Estimates, from a fitted model

For each compound: ML-estimated formation enthalpy [eV/atom]; ML-estimated atomic volume [Å³/atom]; ML-estimated incompressibility [GPa]
O5Sr3 is -2.4 14.77 88
PIF12 is -2.0 14.39 10.6
Zn7V2O12 (space group Cmme) is -2.0 12.04 110
P2Se2O11 is -1.4 12.27 52
SrTl3 is -0.33 29.2 33.9
InCl2 is -1.2 29.2 16.3
GaO3 is -1.2 10.79 93
AgRe3Te6BrCl36 is -0.66 28.0 12.7